Every entry in this file is a machine-learned estimate of what the listed functional would return, not a calculated or measured result. Some random noise has been added.

The predicted binding energy (positive if they attract) (between neutral defects) for a pair made of a substitutional gold impurity at the zirconium site and cobalt in an interstitial position in monoclinic ZrO₂ (P2₁/c, No. 14), using estimated hybrid DFT (HSE06), is 4.1 eV.
Here the binding energy (neutral pair from neutral constituents, > 0 is attractive) for the C-vacancy pair (CHf–VO) in o-HfO2 (#29) is given by estimated hybrid DFT (HSE06) as about -0.19 eV.
The estimated hybrid DFT (HSE06) value of the binding energy (positive means attraction) for neutral pair from neutral constituents for Al on Ga's site next to interstitial Pd in zinc-blende GaSb (F-43m) is 0.4 eV.
Q: What is the estimated hybrid DFT (HSE06) binding energy of the complex for neutral pair from neutral constituents (energy cost of separating the pair) for a complex of C at the Sn position and an interstitial Co atom (C_Sn–Co_i) in cassiterite (SnO2)? A: about 2.63 eV.
We consider the nearest-neighbour configuration of one gold atom adsorbed on the sheet and one niobium atom in place of a host W atom in single-layer WS2, for which the estimated hybrid DFT (HSE06) binding energy (separated minus paired, all defects neutral) is 1.02 eV.
For the H–F complex (H_i–F_O) in rhombohedral LAO, the complex binding energy for neutral pair from neutral constituents (positive means attraction) expected from estimated hybrid DFT (HSE06) is 0.7 eV.
The estimated hybrid DFT (HSE06) complex binding energy (energy released on pairing) for neutral pair from neutral constituents for a Sr–Fe defect pair (Sr_Hf–Feᵢ) in m-hafnium oxide is about 5.4 eV.
Modelling Ti on Zn's site next to interstitial S in zinc-blende ZnSe (F-43m) with estimated hybrid DFT (HSE06), one finds that the pair binding energy (positive = bound) for neutral defects is about 2.50 eV.
Within the estimated hybrid DFT (HSE06) approximation, the pairing energy (neutral pair from neutral constituents, energy cost of separating the pair) for the vacancy-Cr pair (V_P–Cr_Ga) in GaP takes the value 0.6 eV.
This section concerns a Zn–Se defect pair (Zn(i)–Se(O)) in A-lanthanum sesquioxide, whose complex binding energy (positive = bound) for neutral pair from neutral constituents in estimated hybrid DFT (HSE06) is about 0.5 eV.
Estimated hybrid DFT (HSE06) pair binding energy (positive if bound) for neutral pair from neutral constituents for Cr on Ga's site next to Mo on Ga's site in β-Ga2O3 (C2/m): 0.6 eV.
If you need the binding energy (positive if they attract) (between neutral defects) for Bi on N's site next to Cu on Si's site in Si2N2O (Cmc21), estimated hybrid DFT (HSE06) gives about 4.8 eV.
[estimated hybrid DFT (HSE06)] The binding energy E_b for neutral pair from neutral constituents (positive means attraction) for the B(Si)-Sr(Si) associate in 3C-carborundum (#216) is 0.29 eV.
As for the vacancy-Al pair (V(La)–Al(La)) in A-La2O3, the Eb (neutral pair from neutral constituents, energy cost of separating the pair) with estimated hybrid DFT (HSE06) comes out at 0.3 eV.
Evaluating the binding energy for neutral defects (isolated defects minus complex) for Ga-site vanadium adjacent to the Ga vacancy in zinc-blende GaSb with estimated hybrid DFT (HSE06) gives about 0.9 eV.
Result for H on O's site next to interstitial N in MgO (Fm-3m), estimated hybrid DFT (HSE06) level, binding energy (positive if they attract) (between neutral defects): about 5.4 eV.
